Machine-learning estimates, not calculations

HfO2 (Pca21), Ag on Hf's site next to Sr on Hf's site
functional: surrogate HSE06
binding energy of the complex (Ag_{Hf} (q = -1) + Sr_{Hf} (q = -2) -> (Ag_{Hf}–Sr_{Hf}) (q = -3), positive if bound): 0.37 eV

m-ZrO2, N incorporated on the O sublattice paired with B incorporated on the Zr sublattice (NO–BZr)
functional: ML-HSE06
binding energy of the complex (EF at midgap, positive if bound): 0.1 eV